Machine-learning estimates, not calculations

Within surrogate HSE06, the I-on-O substitution directly beside an interstitial O atom in α-Al2O3 is found to have a binding energy, neutral complex from neutral partners of 4.23 eV. Within ML-predicted HSE06, interstitial lithium beside selenium in place of one oxygen atom in monoclinic HfO2 (remark: shallow levels aren't counted) is found to have a +7/+5 thermodynamic level (from VBM) of 0.53 eV. The O_Si-Ti_Si complex in silicon was studied in ML-HSE06, where its binding energy (Fermi level at the valence band's top) equals 1.08 eV.